A fitted model's guesses

ML-r²SCAN with HSE06's shift run on glassy Ge₃₇Sb₁₅Se₄₈ (remark: a learned potential made the glass; this method failed a lab check) finished: predicted Tauc bandgap E_g = 0.78 eV
ML-r²SCAN with HSE06's shift run on amorphous Ge23P7Te70 (remark: a learned potential made the glass; this method failed a lab check) finished: predicted Tauc bandgap E_g = 0.55 eV
ML-r²SCAN with HSE06's shift run on glassy 27.4Ta₂O₅-40.8HfO₂-31.8WO₃ (mol%) (remark: a learned potential made the glass; this method failed a lab check) finished: predicted Tauc bandgap E_g = 4.26 eV
ML-r²SCAN with HSE06's shift run on glassy 91Al₂O₃-9Ta₂O₅ (mol%) (remark: a learned potential made the glass; this method failed a lab check) finished: predicted Tauc bandgap E_g = 5.33 eV